Output of a DFT surrogate for possibly hypothetical materials (not simulated directly).

Within ML-r²SCAN, MgZn3Si2B6W2 (Imm2) is found to have an energy of formation of -0.15 eV per atom.